Surrogate-model predictions

[estimated r2SCAN+rVV10] α-W(110)/indium niobate (110) (remark: this method failed a lab check: work of separation): separation work = 1.98 J/m^2
[estimated r2SCAN+rVV10] P63/mmc BaAgSb(10-12) on F-43m InSb(110): separation work = 0.93 J/m^2
[estimated r2SCAN+rVV10] Zr₅Ge₃(101̄0)/yttrium scandate (100) (remark: this method failed a lab check: work of separation): separation work = 2.33 J/m^2
[estimated r2SCAN+rVV10] Fm-3m Ag(100) on P4/mbm Mo3B2(201): separation work = 2.51 J/m^2
[estimated r2SCAN+rVV10] C2/m As2Te3(001) on P63/mmc CaIn2P2(0001): separation work = 1 J/m^2
[estimated r2SCAN+rVV10] magnesium(0001)/Nb₃Au(100): separation work = 2.51 J/m^2
[estimated r2SCAN+rVV10] lanthanum bismuthide (100)/indium antimonide (100) (remark: this method failed a lab check: work of separation): separation work = 0.99 J/m^2
[estimated r2SCAN+rVV10] tetragonal molybdenum dioxide (001)/ZrRh₃(100): separation work = 2.8 J/m^2
[estimated r2SCAN+rVV10] Pnma GaO2H(100) on P63/m Si3N4(11-20): separation work = 1.26 J/m^2
[estimated r2SCAN+rVV10] P63/mmc Ti(0001) on Fm-3m Rh2P(110): separation work = 4.71 J/m^2
[estimated r2SCAN+rVV10] titanium diboride (101̄2)/Bi₂OS₂(001) (remark: this method failed a lab check: work of separation): separation work = 2.5 J/m^2
[estimated r2SCAN+rVV10] copper germanium telluride (101)/palladium monotelluride (0001): separation work = 1.22 J/m^2
[estimated r2SCAN+rVV10] R-3m RbNdSe2(10-11) on Cmcm SnSe(010): separation work = 0.26 J/m^2
[estimated r2SCAN+rVV10] lead(001) on top of lanthanum oxide (0001) (remark: this method failed a lab check: a work of adhesion's change between two substrates): ideal work of separation (W_sep) = 0.4 J/m^2
[estimated r2SCAN+rVV10] P4/mbm YB4(001) on I4/mmm BaO2(110) (remark: this method failed a lab check: work of separation): separation work = 2.22 J/m^2
[estimated r2SCAN+rVV10] iron monostannide (101̄0)/barium fluoride (111) (remark: this method failed a lab check: work of separation): separation work = 0.29 J/m^2
[estimated r2SCAN+rVV10] Fd-3m YNi2(110) on P212121 ZnO2H2(001) (remark: this method failed a lab check: work of separation): separation work = 1.99 J/m^2
[estimated r2SCAN+rVV10] Nb₆C₅(111̄)/dititanium oxide (101̄0): separation work = 4.66 J/m^2
[estimated r2SCAN+rVV10] silver(100)/titanium trisulfide (001) (remark: this method failed a lab check: work of separation): separation work = 0.83 J/m^2
[estimated r2SCAN+rVV10] HoTl(111)/VIr₃(100): separation work = 3.97 J/m^2
[estimated r2SCAN+rVV10] hexagonal copper aluminum oxide (112̄0)/zinc fluoride (101): separation work = 1.63 J/m^2
[estimated r2SCAN+rVV10] P63/mmc Mg(10-10) on Fm-3m ZrO2(111) (remark: this method failed a lab check: work of separation): separation work = 0.83 J/m^2
[estimated r2SCAN+rVV10] Fm-3m DyH2(111) on P6/mmm AlB2(0001): separation work = 2.77 J/m^2
[estimated r2SCAN+rVV10] R-3c Ni3C(11-23) on Pm-3m RuAl(100): separation work = 4.83 J/m^2